# Predictions of a model fitted to DFT for possibly hypothetical materials (not calculations)

crystalline TaZrC₂ on a-Al₂O₃, with 4.5 O/nm² at the interface
functional: ML-r2SCAN
remark: a learned potential made the glass; this method failed a lab check
effective work function: 3.79 eV

monoclinic LuMoO₄Cl [C2/m, no. 12], V_Cl migration, ion charge: -1, path: the easiest
functional: ML-HSE06 on a learned potential's paths
migration barrier: 1.13 eV

tetragonal Rb₄PoSe [P4/mmm, no. 123]
functional: ML-r2SCAN+rVV10
shear modulus: 6.0 GPa

Mn6NiGaC2 [Fm-3m]
functional: ML-r2SCAN
shear modulus: 88 GPa

β-In0.5Ga1.5O3/β-Al1.25In0.5Ga0.25O3 on β-Al0.75In0.5Ga0.75O3(010)
functional: an ML model of a dielectric-dependent hybrid+SOC
remark: this method failed a lab check
hole barrier from the first layer into the second: 0.17 eV

cubic LiDy₂Rh [Fm3̄m, no. 225], (111)-oriented surface
functional: ML-PBEsol
work function: 2.83 eV

TiY on a-ZrO₂
functional: ML-r2SCAN
remark: a learned potential made the glass
unrelaxed work of separation: 4.59 J/m²

trigonal Sr₂VNbO₆ [P3̄m1, no. 164]
functional: ML-r2SCAN
estimated band gap: 0.04 eV